Values estimated by a neural network for materials that may not exist (not simulated directly)

With ML-HSE, we obtain for Mo3Cr8Al [P422, no. 89] a predicted bandgap energy of 0.00 eV.

Calculations on Sc7Ag9B14Te39O11 [P21/c, no. 14] with ML-HSE yield a predicted bandgap energy of 0.83 eV.